Estimated by a model fitted to DFT

P6/mmm hafnium diboride (10-11) on top of F-43m boron phosphide (110) was studied in ML-r2SCAN+rVV10 (remark: this method failed a lab check: work of separation), where its work of separation (WoS) equals 2.7 J m-2.

Pm-3m rubidium manganese fluoride (100) on top of P4/nmm lanthanum oxyfluoride (100) was studied in ML-r2SCAN+rVV10, where its work of separation (WoS) equals 1 J m-2.

P6/mmm hafnium diboride (0001) on top of I4/mmm VNi3 (112) was studied in ML-r2SCAN+rVV10, where its work of separation (WoS) equals 5.3 J m-2.

Within ML-r2SCAN+rVV10, Im-3m tantalum (110) on top of Fm-3m nickel oxide (100) (remark: this method failed a lab check: work of separation) is found to have a work of separation (WoS) of 1.5 J m-2.

C2/m Ga4GeO8 (001) on top of Pbam lead zirconate (001) was studied in ML-r2SCAN+rVV10, where its work of separation (WoS) equals 1.8 J m-2.

Within ML-r2SCAN+rVV10, F-43m VFeSb(110) on Pm-3m SrZrO3(110) is found to have a work of separation (WoS) of 2.1 J m-2.

R-3m strontium cyanamide (11-20) on top of Cmc2_1 disilicon dinitride oxide (100) was studied in ML-r2SCAN+rVV10, where its work of separation (WoS) equals 1.9 J m-2.

Within ML-r2SCAN+rVV10, Fm-3m Al(110) on P63/mmc Os(10-10) is found to have a work of separation (WoS) of 4.1 J m-2.